Estimated by a model fitted to DFT

4H-SiC (No. 186), Ru interstitial migration, singly positive | estimated HSE | migration barrier 2.4 eV
tetragonal ZrO2 (No. 137), vanadium interstitial migration, net charge 0 | ML-r²SCAN | migration barrier 1.73 eV
rutile TiO2 (No. 136), Sn interstitial migration, net charge 0 | ML-estimated r²SCAN | migration barrier 1.06 eV